At the ML-r2SCAN+U level, Ge2NaO5 in Pmn21, #31 shows a predicted band-gap energy of 3.02 eV. At the ML-HSE06 level, Br6GaY4 in C2/c, #15 shows a predicted band-gap energy of 0.00 eV. According to ML-DD-RSH-CAM, the O vacancy in Al2GaInO6 in Cm, #8 (remark: further charges may be stable) has a (+/0) level relative to the valence band maximum of 4.41 eV. According to ML-HSE06+SOC, In0.375Al0.1875Ga0.4375As/ZnSe on InP(001) (remark: this method failed a lab check) has a valence band step from ZnSe to In0.375Al0.1875Ga0.4375As of 0.67 eV. According to ML-r2SCAN+rVV10, As3B24P in R3m, #160 (remark: without LO-TO splitting) has a maximum zone-center phonon frequency (no LO-TO splitting) of 1063 cm-1. At the ML-RPBE level, the (210) surface of Ba3GaO in Pm-3m, #221 shows a ΔE_CO* (RPBE) of -1.00 eV. According to ML-r2SCAN, AcGe2 in I41/amd, #141 has a K0 of 65 GPa. At the ML-r2SCAN+U level, CuGa2Mg2O11Ta2 in Pmna, #53 shows a modulus of rigidity (G) of 88 GPa.